Estimates, from a fitted model

For each compound: ML-estimated direct gap [eV]; ML-estimated formation enthalpy [eV/atom]; ML-estimated static permittivity
Ge0.7Pb0.3Se: 0.87, -0.37, 35
SrBAgTe3: 1.42, -0.57, 13
Ge0.44Sn0.56S: 1.41, -0.47, 25
Cs2AgBiCl3.5F2.5: 3.85, -1.88, 12
CsIn5S8: 2.69, -0.89, 15
Sc0.98AgSn0.02O2: 4.21, -2.51, 12
Ce0.005MoS1.995: 1.83, -0.99, 13
GeS0.97Se0.03: 1.58, -0.36, 20
As2Sr3: 1.38, -1.24, 16
Mo7Br16: 2.40, -0.74, 6.1
Lu3AgAs2S2: 1.19, -1.52, 17
Sn0.94In0.06O: 2.36, -1.44, 18
Eu3Tl2Ti2O8 (I-43d): 1.70, -2.88, 31
ZnSe0.76S0.24: 2.83, -0.91, 9
Zn3SbN: 0.76, -0.05, 27
Al0.31Ga0.69N: 4.47, -1.02, 10
Te0.37Se0.63: 1.13, -0.03, 23
vanadium(V) chloride (P63/mmc): 2.12, -1.08, 5.6
SBr4O (P-1): 2.76, -0.36, 4.6
AlWN3: 2.95, -0.71, 14
GeS0.3Se0.7: 1.31, -0.30, 21
K2Si2S7: 3.59, -0.98, 6.9
MnS3As: 1.98, -0.53, 12
NiH6Li6O2 (C2/c): 3.21, -0.92, 8
Mo1.1Nb0.001S1.899 (P63/mmc): 1.42, -0.94, 13
BiCuO2: 2.16, -1.00, 23
AgYO2: 4.41, -2.53, 10
Mg3Ag2Sn2Se8: 1.75, -0.76, 11
RbSe: 2.29, -1.09, 6.3
Cs2Si2Pd: 1.70, -0.28, 12
GeS0.69Se0.31: 1.44, -0.34, 21
K2Sb4Se6.79S0.21: 1.55, -0.54, 30